## strontium manganese iridium arsenide SrMnIrAs2 (#119), (1 0 1) slab
ML-r2SCAN meta-GGA results
surface energy: 0.77 J/m^2

## (1 0 0) PdSi26C27 surface (#216)
ML-r2SCAN meta-GGA results
surface energy: 3.22 J/m^2

## (1 0 1) BaPdPtTlZn surface (#129)
ML-r2SCAN meta-GGA results
surface energy: 0.76 J/m^2

## (0 0 1) intermetallic La2Co2Ni surface (#71)
ML-DFT-LDA results
surface energy: 0.97 J/m^2

## titanium hafnium nitride TiHf3N4 (#221), (2 1 1) slab
ML-r2SCAN meta-GGA results
surface energy: 2.29 J/m^2

## barium terbium oxide BaTb2O4 (#11), (0 0 1) slab
ML-r2SCAN meta-GGA results
surface energy: 0.78 J/m^2

## yttrium vanadium germanide YVGe (#129), (1 1 2) slab
ML-r2SCAN meta-GGA results
surface energy: 1.60 J/m^2

## (-1 1 1) Sc2NiTeO6 surface (#12)
ML-r2SCAN meta-GGA results
surface energy: 0.62 J/m^2

## (3 1 2) intermetallic CaLaMg2Ni surface (#123)
ML-r2SCAN meta-GGA results
surface energy: 0.82 J/m^2

## (3 3 1) intermetallic Ta3Co2Hf surface (#227)
ML-r2SCAN meta-GGA results
surface energy: 2.71 J/m^2

## rubidium tin telluride Rb2SnTe4 (#14), (1 0 -2) slab
ML-r2SCAN+rVV10 results
surface energy: 0.22 J/m^2

## cadmium scandium nitride CdSc3N2 (#194), (10-12) slab
ML-r2SCAN meta-GGA results
surface energy: 1.41 J/m^2

## (1 1 1) intermetallic Cu5InBi surface (#123)
ML-r2SCAN meta-GGA results
surface energy: 0.81 J/m^2

## (1 0 3) intermetallic Sc2W3 surface (#139)
ML-r2SCAN+rVV10 results
surface energy: 2.36 J/m^2

## neodymium bismuth telluride Nd5BiTe4 (#71), (0 1 0) slab
ML-r2SCAN+rVV10 results
surface energy: 0.57 J/m^2

## sodium gallium telluride NaGaTe2 (#140), (1 0 1) slab
ML-r2SCAN meta-GGA results
surface energy: 0.25 J/m^2